Estimates, from a fitted model

ML-estimated E_g [eV]:
Bi1.4In0.6Se3: 0.66
ZnAgAsO4 (P2_1/c): 3.0
Mg0.1Hg0.9O: 2.2
CuSbPbS0.3Se2.7: 0.9
Zn0.94Fe0.06S: 3.3
Hf0.96Co0.04S2: 2.0
InAs0.99Te0.01: 0.45
Cd0.9Cu0.1I2: 2.9